Surrogate-model predictions

Crystal	Space group	System	Functional	Remark	Result
cubic boron arsenide	-	Zr_B–Ge_B pair	surrogate DFT-HSE06	-	binding energy (positive if they attract) (Fermi level at mid-gap) -0.45 eV
monoclinic gallium(III) oxide	-	Mg_Ga–Ca_Ga pair	ML-DFT-HSE06	-	binding energy (positive if they attract) (Fermi level at mid-gap) -0.47 eV
zinc-blende gallium arsenide	-	Cr_i–Mg_Ga pair	ML-predicted DFT-HSE06	-	binding energy (positive if they attract) (Fermi level at the conduction band's bottom) 0.2 eV
wurtzite GaN	P63mc	As on Ga's site next to Ti on Ga's site	ML-predicted DFT-HSE06	-	binding energy (positive if they attract) (Fermi level at mid-gap) -0.84 eV
Cu2O	Pn-3m	La on Cu's site next to interstitial F	ML-predicted DFT-HSE06	-	binding energy (positive if they attract) (La_Cu(+2) + F_i(-1) → La_Cu–F_i(+1)) 1.56 eV
beta-silicon nitride	P6_3/m, No. 176	Na_i–S_N pair	ML-estimated DFT-HSE06	shallow levels aren't counted	transition level above valence band (+2/0) 3.54 eV
zinc-blende aluminum arsenide	F-43m, No. 216	migration of the ruthenium interstitial, +2 charge state	estimated DFT-r2SCAN	-	migration barrier 1.38 eV
alpha-aluminum oxide	-	Vac_Al–Be_Al pair	ML-estimated DFT-HSE06	-	binding energy (positive if they attract) (Fermi level at the conduction band's bottom) -1.15 eV
rhombohedral LAO	-	N_i–Ti_Al pair	surrogate DFT-HSE06	-	binding energy (positive if they attract) (between neutral defects) 2.09 eV
h-boron nitride	-	Lu_B–La_B pair	ML-predicted DFT-HSE06	-	binding energy (positive if they attract) (La_B(+2) + Lu_B(+1) → La_B–Lu_B(+3)) 0.83 eV
monoclinic hafnia	P2_1/c, No. 14	W_Hf–Si_O pair	ML-estimated DFT-HSE06	shallow levels aren't counted	transition level above valence band (+6/+4) 2.07 eV
bixbyite In2O3	Ia-3	interstitial O next to interstitial vanadium (V, which isn't a vacancy)	ML-estimated DFT-HSE06	-	binding energy (positive if they attract) (between neutral defects) 2.57 eV
3C-SiC	F-43m	Ca on C's site next to Mg on C's site	estimated DFT-HSE06	-	binding energy (positive if they attract) (between neutral defects) 2.68 eV
baddeleyite (zirconium dioxide)	-	Si_Zr–Ba_Zr pair	surrogate DFT-HSE06	shallow levels aren't counted	transition level above valence band (0/-2) 1.89 eV
alpha-SnO	P4/nmm	Ba on Sn's site next to Mg on Sn's site	estimated DFT-HSE06	-	binding energy (positive if they attract) (Ba_Sn(0) + Mg_Sn(-2) → Ba_Sn–Mg_Sn(-2)) 0.09 eV
diamond-cubic germanium	-	Zn_Ge–As_Ge pair	ML-DFT-HSE06	-	binding energy (positive if they attract) (Fermi level at mid-gap) 0.87 eV
HZO (HfZrO4)	Pc, No. 7	Cu_i–Y_Zr pair, an ordered alloy	ML-DFT-HSE06	-	binding energy (positive if they attract) (Fermi level at the conduction band's bottom) 0.14 eV
wurtzite zinc oxide	-	Cu_Zn–Br_O pair	ML-DFT-HSE06	-	binding energy (positive if they attract) (between neutral defects) 0.74 eV
diamond cubic silicon	Fd-3m, No. 227	Vac_Si–Ag_Si pair	ML-estimated DFT-HSE06	-	binding energy (positive if they attract) (Fermi level at the valence band's top) 2.77 eV
zinc-blende indium phosphide	F-43m, No. 216	Vac_In–La_In pair	ML-predicted DFT-HSE06	-	binding energy (positive if they attract) (between neutral defects) 0.54 eV
2H-aluminum nitride	-	W_Al–C_N pair	surrogate DFT-HSE06	-	binding energy (positive if they attract) (between neutral defects) 3.7 eV
anatase (titanium dioxide)	-	N_O–Li_Ti pair	estimated DFT-HSE06	shallow levels aren't counted	transition level below conduction band (+2/-4) 1 eV
tungstenite (tungsten disulfide)	P6_3/mmc, No. 194	N_S–Ge_W pair	surrogate DFT-HSE06	-	binding energy (positive if they attract) (between neutral defects) 0.01 eV
zinc-blende CdTe	F-43m	Ca on Cd's site next to Mg on Cd's site	ML-estimated DFT-HSE06	-	binding energy (positive if they attract) (Ca_Cd(0) + Mg_Cd(0) → Ca_Cd–Mg_Cd(0)) 0.04 eV